Values estimated by a neural network for possibly hypothetical materials

With ML-r2SCAN, we obtain for non-crystalline iron-zirconium-boron (44 at.% Fe, 9 at.% Zr and 47 at.% B) (remark: a learned potential made the glass) a mass density (ρ) of 6.57 g/cm^3.
With ML-r²SCAN+rVV10, we obtain for non-crystalline Al35.6Ba5.9B3.6O35.7N19.2 (remark: a learned potential made the glass) a mass density (ρ) of 3.47 g/cm^3.
With ML-r²SCAN+rVV10, we obtain for amorphous titanium-antimony-phosphorus (72 at.% Ti, 8 at.% Sb and 20 at.% P) (remark: a learned potential made the glass) a mass density (ρ) of 4.87 g/cm^3.
Calculations on non-crystalline In27.27Al8.3Si3.16Zn0.79O60.47 with ML-r²SCAN+rVV10 (remark: a learned potential made the glass) yield a mass density (ρ) of 5.84 g/cm^3.
With ML-r²SCAN+rVV10, we obtain for amorphous Fe76La13Bi8Si3 oxide (remark: a learned potential made the glass) a mass density (ρ) of 5.76 g/cm^3.
With ML-r²SCAN+rVV10, we obtain for amorphous Ge32As23Se45 (remark: a learned potential made the glass) a mass density (ρ) of 4.57 g/cm^3.
With ML-r²SCAN+rVV10, we obtain for amorphous B77Si23 oxynitride with 16% N (remark: a learned potential made the glass) a mass density (ρ) of 2.05 g/cm^3.
With ML-r²SCAN+rVV10, we obtain for non-crystalline ITZO (Zn:In:Sn = 45:32:23) (remark: a learned potential made the glass) a mass density (ρ) of 6.38 g/cm^3.
With ML-r²SCAN+rVV10, we obtain for amorphous Zr65Ta25Hf10 oxide (remark: a learned potential made the glass) a mass density (ρ) of 6.63 g/cm^3.
Calculations on amorphous Zr51La41Al8 oxide with ML-r²SCAN+rVV10 (remark: a learned potential made the glass) yield a mass density (ρ) of 5.67 g/cm^3.
With ML-r²SCAN+rVV10, we obtain for amorphous Mg56Bi44 oxide (remark: a learned potential made the glass) a mass density (ρ) of 6.34 g/cm^3.
With ML-r2SCAN, we obtain for amorphous iron-hafnium-boron (79 at.% Fe, 6 at.% Hf and 15 at.% B) (remark: a learned potential made the glass) a mass density (ρ) of 8.19 g/cm^3.
Calculations on amorphous La69Ni28P3 with ML-r2SCAN (remark: a learned potential made the glass) yield a mass density (ρ) of 6.57 g/cm^3.
Calculations on amorphous Al47Hf36Y8Sc9 oxynitride with 37% N with ML-r²SCAN+rVV10 (remark: a learned potential made the glass) yield a mass density (ρ) of 6.18 g/cm^3.
Calculations on non-crystalline germanium-tellurium-sulfur (18 at.% Ge, 64 at.% Te and 18 at.% S) with ML-r²SCAN+rVV10 (remark: a learned potential made the glass) yield a mass density (ρ) of 4.95 g/cm^3.
With ML-r2SCAN, we obtain for amorphous iron-hafnium-cobalt-boron (64 at.% Fe, 13 at.% Hf, 12 at.% Co and 11 at.% B) (remark: a learned potential made the glass) a mass density (ρ) of 9.11 g/cm^3.
Calculations on non-crystalline In26.3Al9Si3.9O60.8 with ML-r²SCAN+rVV10 (remark: a learned potential made the glass) yield a mass density (ρ) of 5.69 g/cm^3.
Calculations on non-crystalline Al22.2Nb7.2Zr6.5O64.2 with ML-r²SCAN+rVV10 (remark: a learned potential made the glass) yield a mass density (ρ) of 4.11 g/cm^3.
Calculations on non-crystalline Bi26.5Nb6.7Ga2.2Al1.9O62.7 with ML-r²SCAN+rVV10 (remark: a learned potential made the glass) yield a mass density (ρ) of 7.46 g/cm^3.
Calculations on amorphous Zr72N14Ba14 with ML-r2SCAN (remark: a learned potential made the glass) yield a mass density (ρ) of 5.79 g/cm^3.
With ML-r²SCAN+rVV10, we obtain for amorphous Ta69Sr31 oxynitride with 50% N (remark: a learned potential made the glass) a mass density (ρ) of 7.50 g/cm^3.
With ML-r²SCAN+rVV10, we obtain for non-crystalline gallium-silicon-antimony-selenium (11 at.% Ga, 17 at.% Si, 32 at.% Sb and 40 at.% Se) (remark: a learned potential made the glass) a mass density (ρ) of 4.71 g/cm^3.
Calculations on amorphous As76Ga15Si9 oxide with ML-r²SCAN+rVV10 (remark: a learned potential made the glass) yield a mass density (ρ) of 3.94 g/cm^3.
Calculations on melt-quenched amorphous Hf-Zn-O (cation ratio Hf:Zn = 57:43) with ML-r²SCAN+rVV10 (remark: a learned potential made the glass) yield a mass density (ρ) of 8.22 g/cm^3.